Calculated results with some random noise added

Q: What does approximate HSE06 give for the Ba-on-Hf substitution adjacent to substitutional Mg on the Hf site in monoclinic HfO2 (remark: the host may rearrange around Ba_Hf–Mg_Hf(0); the host may rearrange around Ba_Hf(+1); a lower state of Ba_Hf(+1) may be missing; the host may rearrange around Mg_Hf(+2))?
A: The pair binding energy for a Fermi level at the host's own trapped hole's level is 0.51 eV.

Task: estimate the approximate HSE06 result for the Mg_B-N_B complex in h-BN in P63/mmc (remark: Mg_B–N_B(-2) has rearranged away from the named sites; some electrons of Mg_B–N_B(-2) may be the host's own; the host may rearrange around Mg_B–N_B(-2); the host may rearrange around N_B(-1)).
Answer: Fermi-level-dependent binding energy at the conduction band's bottom 0.13 eV

Q: What does approximate HSE06 give for mobile interstitial Al in charge state +1 in silicon?
A: The migration enthalpy (at least along [1 0 -1]) is 0.81 eV.

Task: estimate the approximate r2SCAN result for the N interstitial, q = -1 in θ-Al2O3.
Answer: hopping barrier for long-range diffusion (along [0 1 0]) 0.85 eV

Q: What does approximate HSE06 give for the C_O-V_O pair in alpha-quartz SiO2 in P3221 (remark: C_O–v_O(0) has rearranged away from the named sites; C_O–v_O(-1) has rearranged away from the named sites)?
A: The 0/-1 ionization level above the VBM is 3.96 eV.

Q: What does approximate HSE06 give for the Sc_Hf substitutional defect immediately neighbouring a single O vacancy in HfZrO4 in Pc (an ordered alloy)?
A: The binding energy (attraction positive) for Sc_Hf(-1) + v_O(+2) → Sc_Hf–v_O(+1) is 1.04 eV.

Task: estimate the approximate HSE06 result for a nearest-neighbor pair of P substituting for Si and Al replacing a Si atom in 4H-SiC.
Answer: binding energy of the complex formed via Al_Si(-1) + P_Si(+1) → Al_Si–P_Si(0) 0.41 eV

Task: estimate the approximate HSE06 result for aluminum at a zirconium site next to a Ca_Zr substitution in m-ZrO2 (remark: the host may rearrange around Al_Zr–Ca_Zr(0); the host may rearrange around Al_Zr–Ca_Zr(-1)).
Answer: transition level above valence band (0/-1) 1.05 eV